Task: estimate the ML-HSE06 result for amorphous germanium yttrium oxynitride (Y/(Ge+Y) = 0.23, N/(N+O) = 0.38) (remark: a learned potential made the glass).
Answer: estimated band gap (tail states included) 3.6 eV

Task: estimate the ML-r²SCAN, quasi-harmonic to first order result for YZr3N4 [Pm-3m].
Answer: mean linear thermal expansion coefficient at 300 K from r2SCAN 7 ppm/K

Task: estimate the ML-r2SCAN result for Pt3In on Ga2AsP(001).
Answer: γ_int 0.2 J m-2

Task: estimate the ML-r²SCAN+rVV10 result for orthorhombic MgGeN2(010) deposited on triclinic CaGe2O5(010) (remark: this method failed a lab check).
Answer: ideal work of separation 1.6 J m-2

Q: What does ML-RPBE give for HfNiIr (010) [Cmcm]?
A: The adsorption energy of CO calculated with the RPBE functional is -1.7 eV.

Q: What does ML-r2SCAN give for GdB2 on diamond(111)?
A: The γ_int is 2.9 J m-2.

Q: What does ML-r²SCAN+rVV10 give for Sr3TiN3H [Cmcm]?
A: The hole eff. mass is 1.6 m₀.

Task: estimate the ML-r2SCAN result for Al2Cr4Zn3C3 [C2/c].
Answer: estimated Eg 0.0 eV